| crystal | theory | remark | work of separation [J/m²] |
|---|---|---|---|
| Fm-3m Al(110) on P63mc InN(11-20) | ML-r²SCAN+rVV10 | this method failed a lab check | 2.25 |
| P63/mmc Mg(10-11) on Fd-3m Y2Ti2O7(110) | ML-r²SCAN+rVV10 | this method failed a lab check | 0.88 |
| Ag3AsS4(010) [Pmn21]/Ru(10-10) [P63/mmc] junction | ML-r²SCAN+rVV10 | this method failed a lab check | 2.99 |
| Li(110) [Im-3m]/BaAl2O4(0001) [P6322] junction | ML-r²SCAN+rVV10 | this method failed a lab check | 1.68 |
| PdGe(111) [Pnma]/FePt(001) [P4/mmm] junction, coincidence cell 2 | ML-r²SCAN+rVV10 | this method failed a lab check | 3.56 |
| P-3m1 Mg3Sb2(0001) on P-3m1 SnSe2(0001) | ML-r²SCAN+rVV10 | this method failed a lab check | 0.73 |
| LiPb(11-20) [R-3m]/Pt2Ge3(100) [Pnma] junction | ML-r²SCAN+rVV10 | this method failed a lab check | 1.75 |
| NbIr(101) [P4/mmm]/FeAs2(010) [Pnnm] junction | ML-r²SCAN+rVV10 | this method failed a lab check | 2.88 |
| NaMgF3(010) [Pnma]/AlN(11-20) [P63mc] junction | ML-r²SCAN+rVV10 | this method failed a lab check | 2.22 |
| P21/c MoO2(010) on C2/c Bi2Ti4O11(100) | ML-r²SCAN+rVV10 | this method failed a lab check | 0.51 |
| MgTiO3(0001) [R-3]/RbHoS2(0001) [R-3m] junction | ML-r²SCAN+rVV10 | this method failed a lab check | 0.64 |
| InGa3N4(010) [Cm] [wurtzite (11-20)]/InSb(100) [F-43m] junction | ML-r²SCAN+rVV10 | this method failed a lab check | 1.12 |
| P-6m2 WN(10-12) on Fm-3m LuN(100) | ML-r²SCAN+rVV10 | this method failed a lab check | 2.91 |
| PtSi(100) [Pnma]/HfO2(100) [P42/nmc] junction, coincidence cell 2 | ML-r²SCAN+rVV10 | this method failed a lab check | 1.80 |
| Pt(100) [Fm-3m]/Al5C3N(0001) [P63/mmc] junction, coincidence cell 2 | ML-r²SCAN+rVV10 | this method failed a lab check | 2.29 |
| Os(0001) [P63/mmc]/PtIn2(110) [Fm-3m] junction | ML-r²SCAN+rVV10 | this method failed a lab check | 3.08 |